Machine-learning estimates, not calculations

Calculations on cubic BaSnO₃(110) grown on tetragonal CdSiAs₂(101) with ML-estimated r2SCAN+rVV10 yield a work of separation W_sep of 0.7 J/m².

Calculations on Im-3m Mo(110) on R-3m Bi4Te3(10-14) with ML-estimated r2SCAN+rVV10 (remark: this method failed a lab check: work of separation) yield a work of separation W_sep of 2.6 J/m².